Calculated results with some random noise added

At the approximate HSE06 level, a C_N substitution next to N replacing an O atom in Si2N2O (Cmc21) shows a +2/+1 thermodynamic level (from VBM) of -0.32 eV.
At the approximate HSE06 level, the nearest-neighbour configuration of O substituting for N and one O atom in place of a host N atom in wurtzite GaN shows a binding energy (positive if they attract) (Fermi level at the conduction band's bottom) of -0.06 eV.
At the approximate HSE06 level, Mg on Ga's site next to Zn on Ga's site in zinc-blende GaP shows a binding energy of the -2 complex of -0.38 eV.
According to approximate HSE06, Al on Hf's site next to C on O's site in HfZrO4 (Pc) (an ordered alloy) has a binding energy (positive if they attract) (between neutral defects) of 3.3 eV.
At the approximate HSE06 level, a nearest-neighbor pair of a H interstitial and W at a Hf site in monoclinic HfO2 shows a thermodynamic charge transition level (+1/0) from the valence band of 3.21 eV.
At the approximate HSE06 level, Si on Y's site next to interstitial H in cubic Y2O3 (Ia-3) (remark: Si_Y–H_i(-2) has rearranged away from the named sites) shows a complex binding energy, Si_Y(-1) + H_i(-1) → Si_Y–H_i(-2) of -0.35 eV.
According to approximate HSE06, interstitial Ar, q = 0 in InGaZnO4 (P2/m) (ordered crystalline) has a long-range migration barrier (along [0 1 0]) of 0.83 eV.
According to approximate HSE06, the Ga_In-Ga_In complex in bixbyite In2O3 has an energy of the +1/0 transition above the valence band top of 0.23 eV.
At the approximate HSE06 level, a complex of substitutional Sc on the Si sublattice and an O atom at an interstitial site in 4H-SiC shows a binding energy (positive if they attract) (Sc_Si(-1) + O_i(0) → Sc_Si–O_i(-1)) of 1.12 eV.
At the approximate HSE06 level, a nearest-neighbor pair of a V_B vacancy and an O_N substitution in cubic BN shows an energy of the -1/-2 transition above the valence band top of 3.31 eV.
According to approximate HSE06, Hf replacing an Al atom paired with N on the O site in theta-Al2O3 has a transition level above valence band (-1/-2) of 6.23 eV.
According to approximate HSE06, the N-on-O substitution adjacent to the Mg-on-Ga substitution in monoclinic Ga2O3 has a position of the 0/-1 level above the VBM of 2.22 eV.
According to approximate HSE06, the C_N-Si_Al pair in wurtzite AlN has a binding energy when E_F lies at mid-gap of 1.39 eV.
According to approximate HSE06, Si on Hf's site next to a vacancy of Hf in HfSiO4 (I41/amd) has a binding energy (positive if they attract) (Si_Hf(0) + v_Hf(-2) → Si_Hf–v_Hf(-2)) of 2.82 eV.
According to approximate HSE06, Zr on La's site next to a vacancy of La in hexagonal La2O3 (P-3m1) (remark: the host may rearrange around Zr_La–v_La(+1); the host may rearrange around Zr_La–v_La(0)) has a thermodynamic +1/0 level above the valence band of 0.9 eV.
According to approximate HSE06, the nearest-neighbour configuration of the N_O substitutional defect and substitutional Mg on the Al site in rhombohedral perovskite LaAlO3 (remark: Mg_Al–N_O(+1) has rearranged away from the named sites; the host may rearrange around Mg_Al–N_O(+1)) has a thermodynamic charge transition level (+2/+1) from the valence band of 1.68 eV.
According to approximate HSE06, Ga on Zr's site next to Hf on Zr's site in baddeleyite (ZrO2) (remark: the host may rearrange around Ga_Zr–Hf_Zr(+1); the host may rearrange around Ga_Zr(+1)) has a pair binding energy (Ga_Zr(+1) + Hf_Zr(0) → Ga_Zr–Hf_Zr(+1)) of -0.38 eV.
At the approximate r2SCAN level, Co_i^+3 in SnO2 (P42/mnm) (rutile) (remark: At the highest saddle the closed shell isn't the lowest electronic state; If the spin changes on the way, to 2 unpaired electrons, the barrier in r2SCAN could be as low as 1.11 eV; If the spin changes on the way, to 2 unpaired electrons, the barrier in HSE06 could be as low as 0.92 eV; If the spin changes on the way, to 4 unpaired electrons, the barrier in r2SCAN in the smaller cell could be as low as 1.18 eV) shows an energy barrier for diffusion (excluding formation) (along [0 0 1]) of 2.11 eV.
According to approximate HSE06, nitrogen migration by the vacancy mechanism in ZnSe (F-43m) (zinc-blende, on Se's site, paired with a vacancy of Se, charge +1) has a migration enthalpy (in all three dimensions) of 2.85 eV.
According to approximate HSE06, a nearest-neighbor pair of substitutional Te on the As sublattice and As on the Ga site in zinc-blende GaAs (F-43m) has a binding energy of the 0 complex of 0.48 eV.
According to approximate r2SCAN, substitutional W on the Ti sublattice diffusing with a Ti vacancy in rock-salt TiN has a rate-limiting migration barrier (in all three dimensions) of 4.38 eV.
At the approximate HSE06 level, Ga on the Si sublattice next to substitutional As on the Si site in silicon shows a neutral complex dissociation energy of 2.29 eV.
According to approximate HSE06, the Al_Zn-P_Te pair in zinc-blende ZnTe has a neutral binding energy of 2.19 eV.
At the approximate HSE06 level, In occupying one Ge site with B substituting for Ge as its nearest neighbour in germanium shows a binding energy (positive if they attract) (Fermi level at the valence band's top) of 0.05 eV.